Compound; Space group; Method; Electronic permittivity
RbZn4As2P; No. 123; ML-DFT-HSE06; 9
La2Se4O6·2H2O; No. 5; ML-DFT-r2SCAN; 3.7